Approximate values from a learned model for known or invented materials (not calculations):

According to ML-r2SCAN, LaCuZnBi2 in P3m1 has a specific isochoric heat capacity c_v at T = 298 K of 0.178 J g⁻¹ K⁻¹.
According to ML-r2SCAN, trigonal Tl6Ge2O7 in No. 147 has a specific isochoric heat capacity c_v at T = 298 K of 0.217 J g⁻¹ K⁻¹.
At the ML-r2SCAN level, cubic Ga2Ru2O7 in No. 227 shows a specific isochoric heat capacity c_v at T = 298 K of 0.458 J g⁻¹ K⁻¹.
At the ML-r2SCAN level, monoclinic LaFe2Zn9 in No. 4 shows a specific isochoric heat capacity c_v at T = 298 K of 0.345 J g⁻¹ K⁻¹.